Machine-learning estimates, not calculations

compound  method  remark  work of separation W_sep [J/m²]
P-6m2 WC(11-20) on F-43m AlSb(111)B  ML-predicted r2SCAN+rVV10  this method failed a lab check: work of separation  2.04
germanium dioxide (110) (P42/mnm) with a scandium phosphate (100) (I41/amd) overlayer  ML-predicted r2SCAN+rVV10  -  0.34
Zr2Ni(211) (I4/mcm) with a scandium monogermanide (111) (Cmcm) overlayer  ML-predicted r2SCAN+rVV10  -  2.91
silver molybdate (111) (Fd-3m) with a niobium gallium carbide (0001) (P63/mmc) overlayer  ML-predicted r2SCAN+rVV10  this method failed a lab check: work of separation  2.31
Pnma TiB(001) on P63/mmc LiO(10-10)  ML-predicted r2SCAN+rVV10  this method failed a lab check: work of separation  3.54
ytterbium(110) (Fm-3m) with a copper(111) (Fm-3m) overlayer  ML-predicted r2SCAN+rVV10  -  2.34
ferric oxide (0001) (R-3c) with a LiPd(10-10) (P-6m2) overlayer  ML-predicted r2SCAN+rVV10  this method failed a lab check: work of separation  2.24
silver oxide (110) (Pn-3m) with a sodium sulfide (110) (Fm-3m) overlayer  ML-predicted r2SCAN+rVV10  -  1.12
RbHgF3(100) (Pm-3m) with a vanadium nitride (100) (Fm-3m) overlayer  ML-predicted r2SCAN+rVV10  this method failed a lab check: work of separation  2.34
MgB-terminated magnesium diboride (10−14) covered by cerium(111)  ML-predicted r2SCAN+rVV10  this method has passed no lab check, and failed one on pairs that react  2.92
strontium stannate (101) (Pnma) with an iron monoboride (210) (Pnma) overlayer  ML-predicted r2SCAN+rVV10  this method failed a lab check: work of separation  1.8
tin selenide (100) (Pnma) with a Cu3Au(111) (Pm-3m) overlayer  ML-predicted r2SCAN+rVV10  this method failed a lab check: work of separation  1.1